ML estimates for real and hypothetical materials (not simulated directly)

Within ML-r²SCAN, a-HfO2 with a CdW metal gate, interfacial oxygen 4.5 nm⁻² (remark: a learned potential made the glass; this method failed a lab check) is found to have an effective work function of 4.44 eV.
a-HfO2 with a crystalline W3TaN4 metal gate, interfacial oxygen 7 nm⁻² was studied in ML-r²SCAN (remark: a learned potential made the glass; this method failed a lab check), where its effective work function equals 5.16 eV.
a-SiO2 with a crystalline Hf3NiN4 metal gate was studied in ML-r²SCAN (remark: a learned potential made the glass; this method failed a lab check), where its effective work function equals 4.36 eV.
Within ML-r²SCAN, a-ZrO2 with a Re3Os metal gate (remark: a learned potential made the glass; this method failed a lab check) is found to have an effective work function of 4.34 eV.
Within ML-r²SCAN, a-SiO2 with a Mo3Pt metal gate (remark: a learned potential made the glass; this method failed a lab check) is found to have an effective work function of 4.27 eV.
a-ZrO2 with a Pt3Tl metal gate was studied in ML-r²SCAN (remark: a learned potential made the glass; this method failed a lab check), where its effective work function equals 4.68 eV.
Within ML-r²SCAN, crystalline W3TaN4 on amorphous HfO2 (remark: a learned potential made the glass; this method failed a lab check) is found to have an effective work function of 4.75 eV.
largely disordered LaCa on amorphous HfO2 was studied in ML-r²SCAN (remark: a learned potential made the glass; this method failed a lab check), where its effective work function equals 3.29 eV.
a-SiO2 with a PdTi metal gate was studied in ML-r²SCAN (remark: a learned potential made the glass; this method failed a lab check), where its effective work function equals 4.10 eV.
Within ML-r²SCAN, largely disordered LuNb on amorphous Al2O3 (remark: a learned potential made the glass; this method failed a lab check) is found to have an effective work function of 3.37 eV.
a-SiO2 with a largely disordered BeRh metal gate was studied in ML-r²SCAN (remark: a learned potential made the glass; this method failed a lab check), where its effective work function equals 4.33 eV.
Within ML-r²SCAN, a-HfO2 with a crystalline Ru3Hf metal gate (remark: a learned potential made the glass; this method failed a lab check) is found to have an effective work function of 4.16 eV.